Estimated by a model fitted to DFT

1. Fm-3m Ir(110) on Fm-3m Ca(100): ML-r²SCAN+rVV10 work of separation 3.6 J/m²
2. Cu3Au(111)/C-terminated W2C(110) stack: ML-r²SCAN+rVV10 (remark: this method has passed no lab check, and failed one on pairs that react) work of separation 2.7 J/m²
3. Cmc21 Ge2ON2(100) on Immm RbO(011): ML-r²SCAN+rVV10 work of separation 1.1 J/m²
4. Ni(111)/Al2SiO5(001) stack: ML-r²SCAN+rVV10 (remark: this method failed a lab check: a work of adhesion's change between two substrates) work of separation 1.1 J/m²